Properties predicted by machine learning for materials that may not exist (not first-principles results).

* BaTiV2O8 [C2221], at 300 K: ML-r²SCAN percentage contribution of four-phonon processes to the scattering of heat-carrying phonons 18.6
* Gd4TiO8 [Pnma], at 300 K: ML-r²SCAN percentage contribution of four-phonon processes to the scattering of heat-carrying phonons 6.5
* AgAlSiO4 [I-4, no. 82], at T = 300 K: ML-r²SCAN percentage contribution of four-phonon processes to the scattering of heat-carrying phonons 16.8
* francium chloride [Pm-3m, no. 221], at T = 300 K: ML-r2SCAN+rVV10 percentage contribution of four-phonon processes to the scattering of heat-carrying phonons 22.7
* Sr2CaAs2 [Ibam, no. 72], at T = 300 K: ML-r2SCAN+rVV10 percentage contribution of four-phonon processes to the scattering of heat-carrying phonons 14.6
* Dy2FeGaO6 [R-3, no. 148], at T = 300 K: ML-r2SCAN+U percentage contribution of four-phonon processes to the scattering of heat-carrying phonons 15.9
* Al6WO12 [R-3, no. 148], at T = 300 K: ML-r²SCAN percentage contribution of four-phonon processes to the scattering of heat-carrying phonons 4.33
* InFeS3 [P-31m, no. 162], at T = 300 K: ML-r2SCAN+rVV10 percentage contribution of four-phonon processes to the scattering of heat-carrying phonons 6.6
* Zn3BiS4 [P42/m], at 300 K: ML-r²SCAN percentage contribution of four-phonon processes to the scattering of heat-carrying phonons 11.4
* K3TbEr2S6 [I-4, no. 82], at T = 300 K: ML-r2SCAN+rVV10 percentage contribution of four-phonon processes to the scattering of heat-carrying phonons 6.0
* GaSnF7 [P21, no. 4], at T = 300 K: ML-r²SCAN percentage contribution of four-phonon processes to the scattering of heat-carrying phonons 12.7
* Zn35SnTe36 [P3m1], at 300 K: ML-r2SCAN+rVV10 percentage contribution of four-phonon processes to the scattering of heat-carrying phonons 14.7